Rough figures, taken from calculations and perturbed at random

When vacancy-mediated Ge diffusion in AlAs (space group F-43m) (zinc-blende, on Al's site, paired with a vacancy of Al, charge -2) is calculated with approximate HSE06, the migration energy (in all three dimensions) is 2.36 eV. We ran approximate r2SCAN on mobile interstitial N in the -1 charge state in GeO2 (space group P42/mnm) (rutile) and found that its diffusion barrier (in all three dimensions) is 1.79 eV. When the +3 state of the interstitial Al atom in TiO2 (space group I41/amd) (anatase) is calculated with approximate r2SCAN, the hopping barrier for long-range diffusion (in all three dimensions) is 1.47 eV. We ran approximate HSE06 on Ca on interstitial sites carrying total charge +2 in zinc-blende ZnTe and found that its long-range migration barrier (in all three dimensions) is 1.07 eV. We ran approximate HSE06 on Sb atom at an interstitial site with charge +1 in ZnSe (zinc-blende) and found that its long-range migration barrier (in all three dimensions) is 0.83 eV. When Fe atom at an interstitial site with charge 0 in BN (space group P63/mmc) (hexagonal, unpaired electrons: 2) is calculated with approximate r2SCAN, the migration energy (within the (0 0 1) plane) is 0.8 eV. When H on interstitial sites with charge +1 in MgO (space group Fm-3m) (rock-salt) is calculated with approximate r2SCAN, the activation energy for migration (in all three dimensions) is 0.38 eV. We ran approximate HSE06 on interstitial tantalum diffusion in LaAlO3 (space group R-3c) (rhombohedral, charge +5) (remark: In r2SCAN a form with the displaced host atom further from the guest, or the host further rearranged, lies up to 0.7 eV below the lowest compact form) and found that its migration energy (in all three dimensions) is 4.18 eV. We ran approximate HSE06 on Mn migration by the interstitial mechanism in Si (space group Fd-3m) (diamond-cubic, charge +1, unpaired electrons: 4) and found that its rate-limiting migration barrier (in all three dimensions) is 0.08 eV.